Rough figures, taken from calculations and perturbed at random

formula & system & functional & result \\
\hline
4H-SiC & substitutional P impurity at the C site next to a C vacancy & approximate HSE06 & E$_{bind}$ for (P$_{\mathrm{C}}$-V$_{\mathrm{C}}$)$^{3+}$ formed from P$_{\mathrm{C}}^{+}$ + V$_{\mathrm{C}}^{2+}$ (energy cost of separating the pair) -0.28 eV \\
α-Al$_2$O$_3$ & substitutional Ge impurity at the Al site next to a substitutional N impurity at the O site & approximate HSE06 & E$_{bind}$ for (Ge$_{\mathrm{Al}}$-N$_{\mathrm{O}}$)$^{2+}$ formed from Ge$_{\mathrm{Al}}^{+}$ + N$_{\mathrm{O}}^{+}$ (energy cost of separating the pair) -0.25 eV \\